Estimates for ideal, clean interfaces

bct In (110)/hexagonal TaSi2 (10-10) stack by surrogate r2SCAN+rVV10 -> ideal work of separation (W_sep) 2.03 J/m^2
cubic ZrB12 (110)/tetragonal HgCdTe2 (112) [zincblende (110)] stack by surrogate r2SCAN+rVV10 (remark: this method failed a lab check: work of separation) -> ideal work of separation (W_sep) 1.41 J/m^2
cubic LuMg (100)/orthorhombic Ca2SiO4 (100) stack by surrogate r2SCAN+rVV10 (remark: this method failed a lab check: work of separation) -> ideal work of separation (W_sep) 1.11 J/m^2
P-3m1 HfTe2(0001) on Pm-3m YZn(110) by surrogate r2SCAN+rVV10 -> ideal work of separation (W_sep) 1.32 J/m^2
Pnnm NiSb2(101) on P-6m2 TaN(10-10) by surrogate r2SCAN+rVV10 -> ideal work of separation (W_sep) 0.89 J/m^2
trigonal TiSe2 (0001)/hexagonal GaN (0001)A stack by surrogate r2SCAN+rVV10 (remark: this method failed a lab check: work of separation) -> ideal work of separation (W_sep) 1.38 J/m^2
cubic SrTl (110)/hexagonal NdGa2 (10-11) stack by surrogate r2SCAN+rVV10 -> ideal work of separation (W_sep) 1.58 J/m^2
cubic FeNi3 (110)/hexagonal MoC (11-20) stack by surrogate r2SCAN+rVV10 -> ideal work of separation (W_sep) 4.19 J/m^2
orthorhombic IrSi (010)/tetragonal ZnGeAs2 (101) stack by surrogate r2SCAN+rVV10 (remark: this method failed a lab check: work of separation) -> ideal work of separation (W_sep) 1.84 J/m^2
cubic VN (100)/cubic KCl (110) stack by surrogate r2SCAN+rVV10 (remark: this method failed a lab check: work of separation) -> ideal work of separation (W_sep) 0.37 J/m^2
3R-CuCrO2 (1-102)/B3 AlSb (100) stack by surrogate r2SCAN+rVV10 -> ideal work of separation (W_sep) 1.31 J/m^2
cubic LuMg (100)/cubic Y2Ti2O7 (100) stack by surrogate r2SCAN+rVV10 (remark: this method failed a lab check: work of separation) -> ideal work of separation (W_sep) 2.31 J/m^2
L12-ordered CuAu3 (111)/cubic Fe (100) stack by surrogate r2SCAN+rVV10 -> ideal work of separation (W_sep) 2.99 J/m^2
face-centered cubic Pt (111)/α-Ti2Se (010) stack by surrogate r2SCAN+rVV10 -> ideal work of separation (W_sep) 4.22 J/m^2
cubic GaN (100)/trigonal SnS2 (0001) stack by surrogate r2SCAN+rVV10 -> ideal work of separation (W_sep) 0.61 J/m^2
rhombohedral Ni3Se2 (11-20)/hexagonal MnSb (10-10) stack by surrogate r2SCAN+rVV10 -> ideal work of separation (W_sep) 2.28 J/m^2
Im-3m Ta(110) on Fm-3m HgPo(110) by surrogate r2SCAN+rVV10 -> ideal work of separation (W_sep) 2.59 J/m^2
cubic HfW2 (111)/cubic LaCd (111) stack by surrogate r2SCAN+rVV10 -> ideal work of separation (W_sep) 3.84 J/m^2
NbB (111) covered by Re (0001) by surrogate r2SCAN+rVV10 (remark: this method has passed no lab check, and failed one on pairs that react) -> separation work 5.1 J/m^2
trigonal AlPO4 (0001)/trigonal HfS2 (0001) stack by surrogate r2SCAN+rVV10 -> ideal work of separation (W_sep) 0.19 J/m^2
Cmcm ZrSi(010) on P63/mmc Dy(10-10) by surrogate r2SCAN+rVV10 -> ideal work of separation (W_sep) 2.69 J/m^2
body-centered cubic W (111)/cubic ZrMo2 (100) stack by surrogate r2SCAN+rVV10 -> ideal work of separation (W_sep) 5.43 J/m^2
γ-Ni (110)/tetragonal TaTe4 (100) stack by surrogate r2SCAN+rVV10 -> ideal work of separation (W_sep) 2.08 J/m^2
WB (110) covered by Sb (0001) by surrogate r2SCAN+rVV10 (remark: this method has passed no lab check, and failed one on pairs that react) -> separation work 1.04 J/m^2
P63/mmc RhTe(10-10) on C2/m MgV2O6(001) by surrogate r2SCAN+rVV10 (remark: this method failed a lab check: work of separation) -> ideal work of separation (W_sep) 0.3 J/m^2
cubic VN (100)/rhombohedral Ni3Se2 (10-11) stack by surrogate r2SCAN+rVV10 -> ideal work of separation (W_sep) 1.22 J/m^2
hexagonal YB2 (10-11)/Chevrel-phase Mo3Te4 (10-11) stack by surrogate r2SCAN+rVV10 -> ideal work of separation (W_sep) 1.77 J/m^2
LaOCl (001) covered by RuAl (110) by surrogate r2SCAN+rVV10 (remark: this method failed a lab check: a work of adhesion's change between two substrates) -> separation work 0.59 J/m^2
cubic CsAu (100)/cubic CsPbBr3 (100) stack by surrogate r2SCAN+rVV10 -> ideal work of separation (W_sep) 0.65 J/m^2
P4/mmm TiAl(001) on R-3m RbSmO2(10-11) by surrogate r2SCAN+rVV10 (remark: this method failed a lab check: work of separation) -> ideal work of separation (W_sep) 0.86 J/m^2
monoclinic Pt5Se4 (001)/hexagonal YSi2 (10-11) stack by surrogate r2SCAN+rVV10 -> ideal work of separation (W_sep) 1.57 J/m^2
cubic FeNi3 (110)/tetragonal Ti3Ge (110) stack by surrogate r2SCAN+rVV10 -> ideal work of separation (W_sep) 4.35 J/m^2